Estimates, from a fitted model

Columns: ML-estimated Poissons ratio; ML-estimated total thermal conductivity [W m⁻¹ K⁻¹]; ML-estimated formation enthalpy [eV/atom]; ML-estimated bulk modulus [GPa]; ML-estimated highest phonon frequency [cm⁻¹]
ScAg2S3 (scandium silver sulfide) is 0.36 0.70 -1.00 65 351
HfTi4B4N is 0.17 41 -1.13 220 856
Ho-Mo-V compound HoMoV is 0.34 12 -0.02 105 269
Ga0.7B0.3 (gallium boride) is 0.24 41 0.00 95 642
Sr8Ga16.94Si27O2.06 is 0.25 7.8 -0.38 76 484
RbS2 (rubidium sulfide) is 0.29 0.9 -0.81 14.1 533
LaGe3 (lanthanum germanide) (Pm-3m) is 0.29 21 -0.57 67 198
Fe-Mo-Ga-Sn compound Fe2MoGa0.96Sn0.04 is 0.30 12 -0.14 193 282
Al-Ni-Sc-Ti compound Al0.9492Ni0.8726Sc0.0089Ti0.1693 is 0.27 23 -0.60 150 391
Zr0.95Nb0.05N0.93 (zirconium niobium nitride) is 0.25 53 -1.91 236 525
ZrTi4Si4Br is 0.21 11 -0.91 124 455
Ge3Sb2S2Br14 is 0.27 0.56 -0.64 12.2 351
SmAgGe (samarium silver germanide) is 0.25 2.0 -0.68 89 201
TbNi2B2Co is 0.27 23 -0.52 186 614
Ba3.3Sr0.7SbAsO is 0.26 0.75 -1.72 38.9 279
NdPtSb (neodymium platinum antimonide) is 0.31 2.1 -1.25 111 160
RbP2H5Se8 is 0.30 1.0 -0.27 12.5 1858
RbNaAuCl5 (rubidium sodium gold chloride) is 0.29 0.72 -1.29 13.5 349
Ti6V4Zr7N3 is 0.29 18 -0.71 138 547
Rb-Ta-Sc compound Rb2TaSc3 is 0.28 9 0.03 17.1 240
InLa2NbO7 (indium lanthanum niobium oxide) is 0.29 1.2 -3.16 134 798
Ti6Nb4C7N3 is 0.21 31 -1.16 275 700
Ta2CO is 0.28 28 -1.38 286 677
Zr2RuNiSb2 (zirconium ruthenium nickel antimonide) is 0.28 6.2 -0.85 131 247
HgPtSeO6 (P-31c) is 0.36 4.0 -0.69 128 721
Ca-Hf-V compound Ca0.2Hf0.8V2 is 0.35 11 -0.03 117 300
Ni2TeO4 is 0.28 3.1 -1.22 99 733
Ni-V compound NiV is 0.32 37 -0.13 187 265
ZnPdBrN is 0.31 5.7 -0.28 50.0 743
Ti0.99Zr0.01C (titanium zirconium carbide) is 0.18 44 -0.97 241 574
Ta-Fe-V compound TaFe0.49V1.51 is 0.34 18 -0.12 209 328
Cu-Ni compound Cu0.8Ni0.2 is 0.33 180 0.00 152 265